Estimated by a model fitted to DFT

Calculations on substitutional iron on the silicon site complexed with substitutional magnesium on the silicon site in beta-Si3N4 (space group P6_3/m) with estimated HSE yield a pairing energy (energy released on pairing) for (Fe_{Si}–Mg_{Si})³⁻ formed from Fe_{Si}⁻ + Mg_{Si}²⁻ of -1.05 eV.